Estimates, from a fitted model

# ML-estimated energy gap [electron volts]; ML-estimated high-frequency dielectric constant; ML-estimated shear modulus μ [GPa]
Ge1 Hg1 Te4 Zn1 0.9 10.7 17.8
K1 S6 Sm1 Sn2 (No. 14) 1.7 6.2 18.8
Li$_{3.13}$Fe$_{1.87}$MoO$_6$ 1.2 5.1 54
As2 Ba1 Sn1 0.67 10.7 21.0
Eu$_{0.7}$Ni$_{0.3}$Te 0.9 11.2 20.7
Ge1 Na2 Rh2 S6 1.5 7.3 24.4
Sb2 Se5 Zn2 1.4 10.2 16.4
Cu0.69Fe0.31O 1.4 7.4 37.6
GaP$_{0.63}$Sb$_{0.37}$ 1.6 11.0 45.6
Rb2 S6 Si1 Sm2 3.2 4.58 17.2
ScBi$_{0.9}$Fe$_{0.1}$O$_3$ 2.6 5.3 54
Lu2 Mn1 Ni1 S6 0.79 9.1 36.0
Eu$_{0.9}$Ca$_{0.1}$Ir$_4$In$_2$Si$_4$ (No. 121) 0.35 20.9 76
Ti$_{0.94}$La$_{0.06}$Cl$_2$ 1.9 4.63 15.3
Dy1 Rb1 Se2 3.0 5.01 24.3
H$_{1.6}$F$_{0.4}$ 11.6 1.79 2.58
Gd$_{1.42}$Sc$_{0.58}$Se$_3$ 1.0 9.0 33.1
Ga4 O7 Sn1 4.0 3.50 33.6
B5 K3 O10 Zn1 4.2 2.35 21.3
F12 K3 Li3 Ti2 3.2 1.94 20.9
SrSm2S4 (Pnma) 2.8 5.8 33.2
Br1 Te1 Zn1 2.1 6.0 11.6
O6 Rb1 S2 Sc1 5.5 2.79 19.1
Zn$_{0.63}$Mn$_{0.37}$Ga$_2$Se$_4$ 2.4 6.5 23.5
Ga4 In3 Na3 O12 3.4 3.28 48.0
Br2 O3 Rb1 Tl1 Zn2 3.9 3.21 11.9
Au1 F1 Se1 Sr1 1.9 6.0 25.9
S3 Tl2 1.7 7.7 10.0
Cs1 La1 S3 2.7 4.69 16.0
Al3 O12 Pr3 Sc2 5.4 3.83 91
Mg2CdSe3 (Cc) 3.1 4.74 15.9
K2AsH5O6 (P21/c) 5.3 2.29 12.3